Estimates for ideal, clean interfaces

[estimated r2SCAN+rVV10] interface between CuZn(110) and rutile-type GeO₂(110) (remark: this method failed a lab check: a work of adhesion's change between two substrates): work of interfacial separation per unit area = 1.11 J m⁻²
[estimated r2SCAN+rVV10] film of cubic RuAl(100) on CsCl-type VTc(100): interface separation energy = 8.68 J m⁻²